A fitted model's guesses (not first-principles results):

Mg2Ir5AgB2 (P4/mbm), (110) surface | an ML model of the study of adsorption in HSE06+D4 (starting from r2SCAN's structures) | energy of adsorption of COOH from the D4-corrected HSE06 hybrid functional: -2.10 eV
Ni5Rh6Zn (Immm) | ML-r2SCAN | bulk elastic modulus: 221 GPa